These calculated values have been blurred a little, so none is exact

Task: estimate the approximate r2SCAN result for the S interstitial, q = -2 in AlN (wurtzite) (remark: r2SCAN's barrier changed by +0.35 eV from the smaller supercell to the larger, so it may not be converged in the cell's size).
Answer: migration barrier (within the (0 0 1) plane) 1.88 eV